Task: estimate the ML-r2SCAN result for bismuth dioxide (Pna2$_{1}$, No. 33).
Answer: electron Frohlich coupling 2.2

Task: estimate the ML-r2SCAN+rVV10 and r2SCAN result for Br$_{2}$F$_{3}$N$_{3}$O$_{10}$Y$_{2}$ (P3, No. 143).
Answer: electron Frohlich coupling 10

Q: What does ML-r2SCAN give for KLaCu2Sb2S6 (Pmn21)?
A: The electron Frohlich coupling is 1.5.

Task: estimate the ML-r2SCAN result for SeTeZn$_{2}$ (P$\bar{4}$m2, No. 115).
Answer: electron Frohlich coupling 0.32

Q: What does ML-r2SCAN give for LaN$_{2}$Y (P6$_{3}$/mmc, No. 194)?
A: The electron Frohlich coupling is 1.0.

Task: estimate the ML-r2SCAN result for Rb15SnGe2H3O15 (P-1).
Answer: electron Frohlich coupling 3.6

Q: What does ML-r2SCAN give for FeMg$_{2}$O$_{9}$Si$_{3}$ (C2, No. 5)?
A: The electron Frohlich coupling is 5.

Q: What does ML-r2SCAN give for La2HfO5 (Pnma)?
A: The electron Frohlich coupling is 2.5.

Task: estimate the ML-r2SCAN result for AgS$_{2}$Tl (Pna2$_{1}$, No. 33).
Answer: electron Frohlich coupling 0.22

Task: estimate the ML-r2SCAN result for Ag$_{2}$P$_{7}$ (C2/m, No. 12).
Answer: electron Frohlich coupling 0.07

Task: estimate the ML-r2SCAN result for Al$_{3}$Ba$_{3}$Ge$_{2}$O$_{14}$Sb (I$\bar{4}$2d, No. 122).
Answer: electron Frohlich coupling 2.6

Task: estimate the ML-r2SCAN result for Lu$_{2}$MgO$_{6}$Sn (P2$_{1}$/c, No. 14).
Answer: electron Frohlich coupling 2.0

Task: estimate the ML-r2SCAN result for AgF$_{3}$OTe (P4$_{2}$/n, No. 86).
Answer: electron Frohlich coupling 6

Q: What does ML-r2SCAN+rVV10 and r2SCAN give for KRb2Ca2ZnBr9 (R3)?
A: The electron Frohlich coupling is 3.6.

Task: estimate the ML-r2SCAN result for Ag3AsO4 (C2/c).
Answer: electron Frohlich coupling 1.6

Q: What does ML-r2SCAN give for CuHfO$_{5}$Sn (P2$_{1}$/c, No. 14)?
A: The electron Frohlich coupling is 5.

Q: What does ML-r2SCAN give for O$_{6}$PtRa$_{4}$ (P2$_{1}$, No. 4)?
A: The electron Frohlich coupling is 5.

Q: What does ML-r2SCAN give for BO$_{3}$SbSr$_{3}$ (P6$_{3}$/mmc, No. 194)?
A: The electron Frohlich coupling is 1.8.

Task: estimate the ML-r2SCAN result for AlBaO$_{6}$SrTa (F$\bar{4}$3m, No. 216).
Answer: electron Frohlich coupling 3.0

Task: estimate the ML-r2SCAN result for Ca3U2Cd3O12 (R3m).
Answer: electron Frohlich coupling 10

Task: estimate the ML-r2SCAN result for SiH$_{9}$C$_{3}$S$_{2}$O$_{2}$ (P1, No. 1).
Answer: electron Frohlich coupling 4

Q: What does ML-r2SCAN+rVV10 and r2SCAN give for C$_{11}$H$_{16}$N$_{3}$O$_{8}$P (P$\bar{1}$, No. 2)?
A: The electron Frohlich coupling is 6.

Task: estimate the ML-r2SCAN+rVV10 and r2SCAN result for Cd$_{2}$CuSiTe$_{4}$ (C2, No. 5).
Answer: electron Frohlich coupling 0.4

Q: What does ML-r2SCAN give for OPSbSr$_{4}$ (I4mm, No. 107)?
A: The electron Frohlich coupling is 1.3.